Formula, Space group, System, Theory, Remark, Result
Ta3Au/InAlAs2(001) Schottky contact, -, -, ML-r²SCAN with HSE06 band edges, this method failed a lab check, electron barrier 0.58 eV
rubidium samarium silver selenide (RbSm2Ag3Se5), "Cmcm, no. 63", -, ML-hybrid DFT (HSE06), 4f levels left out, predicted band gap 1.96 eV
orthorhombic Ba5Sb4(001)/trigonal SrMg2As2(0001) stack, -, -, ML-r²SCAN+rVV10 with HSE06 band edges, -, valence offset (film less substrate) 0.62 eV
Mg2MoO4, Pbca, -, ML-r²SCAN+U, -, predicted band gap 1.73 eV
"perovskite KMgH3(110)/cubic SrZrO3(100) stack, coincidence cell 2", -, -, ML-r²SCAN+rVV10 with HSE06 band edges, -, valence offset (film less substrate) 0.62 eV
monolayer MoSi2N4 on PtTe, -, -, ML-r²SCAN+rVV10, -, unrelaxed work of separation 0.30 J/m²
hafnium scandium tantalum nitride (Hf2Sc3Ta9N12), "P4mm, no. 99", (001) surface, ML-DFT (r2SCAN), -, adsorption energy of F by r2SCAN -2.22 eV
Ta2Co3P4Ir2Pt4Rh3, "Pmc21, no. 26", -, ML-DFT (r2SCAN), -, predicted band gap 0.00 eV
amorphous As22Sb28Se29Te21, -, -, ML-r²SCAN+rVV10, a learned potential made the glass, Young's modulus 20.0 GPa
melt-quenched amorphous Si29Sn71, -, -, ML-r²SCAN with HSE06's shift, a learned potential made the glass; this method failed a lab check, predicted Tauc gap 0.46 eV
Sr3Ru2RhO8, Amm2, (101) surface, ML-DFT (r2SCAN), -, work function 3.37 eV
B3VO7, "Cmcm, no. 63", -, ML-DFT (r2SCAN), -, energy of formation -2.42 eV/atom